| Formula | Space group | Theory | Result |
|---|---|---|---|
| Ca9Cr12Ni24Pt2 | C2/m, no. 12 | ML-r²SCAN | plasma frequency 1.53 eV |
| Y3Ni3P2 | Pnma, no. 62 | ML-r²SCAN | plasma frequency 2.18 eV |
| La2Y3Mg | P-1, no. 2 | ML-r²SCAN | plasma frequency 1.87 eV |
| CaLaTi4Al4Cu2 | P3m1 | ML-r²SCAN | plasma frequency 1.88 eV |
| MgNi5As | C2/m, no. 12 | ML-r²SCAN | plasma frequency 3.44 eV |
| Ti3FeN2 | P-4m2 | ML-r²SCAN | plasma frequency 2.95 eV |
| ScCoRuSi | F-43m, no. 216 | ML-r²SCAN | plasma frequency 1.45 eV |
| Ho8NiAl2 | I-43d, no. 220 | ML-r²SCAN | plasma frequency 1.53 eV |
| Ag2Ga2Sn | P-3m1, no. 164 | ML-r²SCAN | plasma frequency 7.37 eV |
| Ba4La3AgPd6Au2 | P-6m2, no. 187 | ML-r²SCAN | plasma frequency 2.60 eV |
| Nb5Co3Ga | P63/mcm, no. 193 | ML-r²SCAN | plasma energy in r2SCAN 2.30 eV |
| Ho2Nb3Si4 | Pnma, no. 62 | ML-r²SCAN | plasma frequency 2.01 eV |
| Zr3Ni2Rh2As4 | Pm, no. 6 | ML-r²SCAN | plasma frequency 2.07 eV |
| Cu2GaS3 | Cc, no. 9 | ML-r2SCAN+rVV10, from the Fermi surface | mean plasma frequency 2.76 eV |
| Mg4PtCu2 | R-3m, no. 166 | ML-r²SCAN | plasma frequency 5.84 eV |
| Pt9AgAu2 | P4/mmm | ML-r²SCAN | plasma frequency 5.77 eV |